Output of a DFT surrogate for possibly hypothetical materials:

According to ML-r2SCAN, Mn₄Au₂GeN (P3̄m1, #164) has a log moment slope with log volume of 0.6.
According to ML-r2SCAN, ZrTa7MnBe7B24W24 (Pmm2) has a log moment slope with log volume of 2.0.